Wherever a method is named below, the value is a machine-learned estimate of what it would give, not a calculation or measurement. Some random noise has been added.

With exchange and correlation described by ML-predicted HSE06, the binding energy of the added interstitial for an interstitial Cu atom held at a single Al2V defect in Ge (remark: all defects neutral) is 2.90 eV.
Entry for Si-I containing one Cu atom in an interstitial position attached to a monovacancy with two Sn substituted in its first shell (remark: all defects neutral): ML-predicted HSE06 binding energy of the added interstitial = 2.7 eV.
With exchange and correlation described by ML-predicted HSE06, the pair binding energy (positive if bound) for neutral pair from neutral constituents for a chromium substitutional complexed with an oxygen substitutional in diamond-cubic Ge is 2.5 eV.
Q: What is the ML-predicted HSE06 neutral-interstitial binding energy for the complex formed when the Na_i defect joins the vacancy-centred Mg4V cluster in diamond cubic Si (Fd3̄m, no. 227)? A: 1.9 eV.
This section concerns Nb at an interstitial site attached to the vacancy-dopant cluster Bi3V in diamond-cubic germanium (Fd-3m, no. 227) (remark: all defects neutral), whose stepwise interstitial binding energy in ML-predicted HSE06 is about 1.4 eV.
Going by ML-predicted HSE06, the association energy for neutral defects (isolated defects minus complex) for the Pd(i)–Sc(i) complex in Si-I should be 1.2 eV.
For the Mn_i defect held at the TeV complex in Si, the ML-predicted HSE06 neutral-interstitial binding energy is 2.7 eV.
The predicted incremental binding energy (separate cluster and interstitial minus the combined complex, all neutral) for diamond-cubic Ge (Fd-3m) containing the Cr interstitial attached to a dopant-vacancy complex of composition Al4V, using ML-predicted HSE06, is 2.6 eV.
